Surrogate-model predictions

{"compound": "cubic diamond (C)", "system": "one Al atom in place of a host C atom next to Ti substituting for C", "method": "ML-estimated HSE06", "remark": "shallow levels aren't counted", "E(0/-1) − E_VBM [eV]": 3.81}
{"compound": "cubic BN", "system": "Ge on B's site next to Y on B's site", "method": "ML-HSE06", "pair binding energy for a Fermi level at mid-gap [eV]": -0.11}
{"compound": "InGaZnO4", "space_group": "P2/m", "system": "V_Zn vacancy beside substitutional Zr on the Ga sublattice, an ordered alloy", "method": "ML-estimated HSE06", "remark": "shallow levels aren't counted", "transition level above valence band (0/-1) [eV]": 0.83}
{"compound": "monoclinic ZrO2", "system": "N at an O site beside Mo at a Zr site", "method": "ML-predicted HSE06", "remark": "shallow levels aren't counted", "ε(-1/-2) referenced to the valence band edge [eV]": 4.82}
{"compound": "α-Al2O3", "system": "Ge on Al's site next to interstitial Cu", "method": "ML-predicted HSE06", "remark": "shallow levels aren't counted", "(0/-2) level measured from the valence band maximum [eV]": 7.07}
{"compound": "zinc-blende GaP", "space_group": "F-43m", "system": "S on P's site next to interstitial Cu", "method": "ML-predicted HSE06", "binding energy of the neutral pair [eV]": 1.17}
{"compound": "monoclinic HfO2", "system": "complex of a Ba_Hf substitution and an extra, interstitial N atom", "method": "estimated HSE06", "energy released by the reaction Ba_Hf(-2) + N_i(-1) → Ba_Hf–N_i(-3) [eV]": 0.1}
{"compound": "Si-I", "system": "phosphorus on the silicon site paired with a sodium atom at an interstitial site", "method": "ML-estimated HSE06", "remark": "shallow levels aren't counted", "ε(+2/0) above the valence band maximum [eV]": 0.84}
{"compound": "4H-SiC", "system": "Al-on-Si substitution and one Ag atom in place of a host Si atom on neighbouring sites", "method": "ML-predicted HSE06", "remark": "shallow levels aren't counted", "transition level below conduction band (-1/-2) [eV]": 1.82}
{"compound": "β-Ga2O3", "space_group": "C2/m", "system": "V_O-Li_i complex", "method": "estimated HSE06", "remark": "shallow levels aren't counted", "+3/+1 thermodynamic level (from VBM) [eV]": 2.39}
{"compound": "zinc-blende GaAs", "space_group": "F-43m", "system": "1NN complex of the In-on-Ga substitution with As on the Ga sublattice", "method": "estimated HSE06", "binding energy with pair and constituents neutral [eV]": 0.08}
{"compound": "GeO2", "space_group": "P3121", "system": "tellurium hopping via vacancies, α-quartz, on O's site, paired with a vacancy of O, charge 0", "method": "surrogate HSE06", "migration barrier [eV]": 3.84}
{"compound": "Au", "space_group": "Fm-3m", "system": "I_Au + V_Au complex, fcc", "method": "surrogate r2SCAN", "kinetic barrier to long-range diffusion [eV]": 0.85}
{"compound": "zinc-blende ZnS", "system": "Ga-on-S substitution in the first coordination shell of one Te atom in place of a host S atom", "method": "estimated HSE06", "remark": "shallow levels aren't counted", "0/-1 thermodynamic level (from VBM) [eV]": 1.72}
{"compound": "HfZrO4", "space_group": "Pc", "system": "S at a site normally held by O in the first coordination shell of one Zn atom in place of a host Hf atom, an ordered alloy", "method": "ML-predicted HSE06", "complex binding energy, S_O(+4) + Zn_Hf(-2) → S_O–Zn_Hf(+2) [eV]": 3.66}
{"compound": "ZnSe", "system": "P on interstitial sites carrying total charge +1, zinc-blende", "method": "ML-r2SCAN", "migration barrier [eV]": 0.72}